ML-r2SCAN meta-GGA predicts that a (110) slab of magnesium metatitanate (P4mm) (from the bulk band edges) has an ionization potential (IP) of 6.66 eV.

ML-r2SCAN meta-GGA predicts that a (11-20) slab of GeP2S6 (R3) has an ionization potential (IP) of 6.23 eV.

ML-HSE06 hybrid DFT gives beryllium molybdate (I-4) a predicted energy band gap of 5.73 eV.

ML-HSE06 with spin–orbit coupling gives Al0.6875Ga0.3125Sb/InAs on AlSb(001) (remark: this method failed a lab check) a VBO (first layer relative to the second layer) of 0.24 eV.

ML-r2SCAN meta-GGA gives a neutral Mn-site vacancy in intermetallic Mn2La (Fddd) (Mn-rich chemical potentials) a formation energy E_f of 0.98 eV.

ML-r2SCAN+rVV10 with HSE06 band edges predicts that a film of Pnma SrIn2O4(100) on F-43m InAs(111)A has a VBO (film relative to the substrate) of -2.62 eV.

ML-r2SCAN+rVV10 with HSE06 band edges predicts that R-3c CaCO3(10-14) covered by P4_2/mnm MoO2(100) (remark: this method failed a lab check) has a barrier height Φ_Bn of 4.44 eV.

ML-r2SCAN+rVV10 gives paired As-on-O and O-on-As antisites in C14H28Co3As6O20Sc4 (P-1) (charge: 0) a formation energy of a pair of neighbouring anti-site defects of 3.23 eV.

ML-r2SCAN+rVV10 gives MgZnSnGeN4 (Pc) a predicted energy band gap of 1.77 eV.

ML-r2SCAN meta-GGA predicts that intermetallic Cu9Ni11 (I4/m) has a plasma frequency ω_p of 4.93 eV.

ML-r2SCAN with HSE06 band edges gives VIr3 on 6H-SiC(000-1) (remark: this method failed a lab check) a barrier height Φ_Bn of 1.06 eV.

ML-r2SCAN meta-GGA gives the (010) surface of Sr2TaSe2NO (Cmcm) (from the bulk band edges) an ionization potential (IP) of 5.41 eV.

ML-r2SCAN+rVV10 with HSE06 band edges predicts that interstitial S in Ca3GeSe2S2 (Cm) (remark: further charges may be stable) has an acceptor ionization energy (0/1−) of 1.00 eV.

ML-r2SCAN+D3 predicts that glassy As27Se31Si17Te25 (remark: a learned potential made the glass) has a predicted bandgap without tail states of 1.52 eV.

ML-r2SCAN+U predicts that bismuth tantalum oxide (BiTa3O8) (C2) has a shear modulus of elasticity of 69 GPa.

ML-r2SCAN meta-GGA predicts that a neutral Mn-site vacancy in Mn8GeSi7 (P-1) (Mn-rich chemical potentials) has a formation energy E_f of 1.58 eV.